Approximate values from a learned model (not calculations)

Compound  Symmetry  Case  Method  Remark  Result
Pd5Ag3  P4/mmm  (102) surface  ML-DFT-r2SCAN  -  surface energy 1.36 J/m2
rhombohedral BaSr3Hf2Ti2O12  R3m, no. 160  -  ML-DFT-r2SCAN  -  predicted band gap 2.93 eV
crystalline W3HfC4 on amorphous Al2O3  -  -  ML-DFT-r2SCAN  a learned potential made the glass; this method failed a lab check  effective work function 3.96 eV
ScMoAl  P4/nmm  -  ML-DFT-r2SCAN  -  formation energy -0.26 eV/atom